## In4ZnSrSe2S6 (P21, monoclinic), for T = 300 K
ML-r2SCAN+rVV10 results
heat capacity weighted anharmonic linewidth percent of frequency: 2.9

## SnMgSeO6 (P321, trigonal), for T = 300 K
ML-DFT (r2SCAN) results
heat capacity weighted anharmonic linewidth percent of frequency: 1.2

## AgMgGaTe3 (Cm), at 300 K
ML-r2SCAN+rVV10 results
heat capacity weighted anharmonic linewidth percent of frequency: 2.8

## RbCoTiS3 (P21/m), at 300 K
ML-DFT (r2SCAN) results
heat capacity weighted anharmonic linewidth percent of frequency: 2.7

## PtBaF6 (R-3, rhombohedral), for T = 300 K
ML-DFT (r2SCAN) results
heat capacity weighted anharmonic linewidth percent of frequency: 3.8

## AlPdGd3S7 (P63, hexagonal), for T = 300 K
ML-DFT (r2SCAN) results
heat capacity weighted anharmonic linewidth percent of frequency: 2.3

## Li6Y6Mo2WO22 (P1), at 300 K
ML-DFT (r2SCAN) results
heat capacity weighted anharmonic linewidth percent of frequency: 3.7

## BiNb2ScSr4O12 (P1, triclinic), for T = 300 K
ML-DFT (r2SCAN) results
heat capacity weighted anharmonic linewidth percent of frequency: 5.1

## MgHgTe2 (P-4m2, tetragonal), for T = 300 K
ML-r2SCAN+rVV10 results
heat capacity weighted anharmonic linewidth percent of frequency: 4.4

## Cr3KO5 (C2/m, monoclinic), for T = 300 K
ML-DFT (r2SCAN) results
heat capacity weighted anharmonic linewidth percent of frequency: 0.8

## AgBaAs2O8 (C2/m, monoclinic), for T = 300 K
ML-DFT (r2SCAN) results
heat capacity weighted anharmonic linewidth percent of frequency: 4.6

## VFeSbO6 (P42nm, tetragonal), for T = 300 K
ML-r2SCAN+U results
heat capacity weighted anharmonic linewidth percent of frequency: 1.5

## InAgSiSe4 (I-4, tetragonal), for T = 300 K
ML-r2SCAN+rVV10 results
heat capacity weighted anharmonic linewidth percent of frequency: 2.2

## In2MgSiAs4 (F-43m, cubic), for T = 300 K
ML-r2SCAN+rVV10 results
heat capacity weighted anharmonic linewidth percent of frequency: 0.6

## ZrO4Se (Imm2, orthorhombic), for T = 300 K
ML-DFT (r2SCAN) results
heat capacity weighted anharmonic linewidth percent of frequency: 3.8

## GaFe2Rb3O6 (P21, monoclinic), for T = 300 K
ML-DFT (r2SCAN) results
heat capacity weighted anharmonic linewidth percent of frequency: 4.9

## LiRb2AsO4 (P-3, trigonal), for T = 300 K
ML-DFT (r2SCAN) results
heat capacity weighted anharmonic linewidth percent of frequency: 6.1

## Sc2MnFeO6 (P21/c, monoclinic), for T = 300 K
ML-r2SCAN+U results
heat capacity weighted anharmonic linewidth percent of frequency: 3.5

## FeHo2SbO7 (Imma, orthorhombic), for T = 300 K
ML-DFT (r2SCAN) results
heat capacity weighted anharmonic linewidth percent of frequency: 5.1

## GaScBeS4 (Cm, monoclinic), for T = 300 K
ML-DFT (r2SCAN) results
heat capacity weighted anharmonic linewidth percent of frequency: 1.3

## TaN2 (P-1, triclinic), for T = 300 K
ML-DFT (r2SCAN) results
heat capacity weighted anharmonic linewidth percent of frequency: 1.1

## RuIn2O5 (P1, triclinic), for T = 300 K
ML-DFT (r2SCAN) results
heat capacity weighted anharmonic linewidth percent of frequency: 2.2

## Ce4SbAuSe3O7 (C2/m, monoclinic), for T = 300 K
ML-DFT (r2SCAN) results
heat capacity weighted anharmonic linewidth percent of frequency: 4.4

## Dy6TeO12 (R-3), at 300 K
ML-DFT (r2SCAN) results
heat capacity weighted anharmonic linewidth percent of frequency: 1.9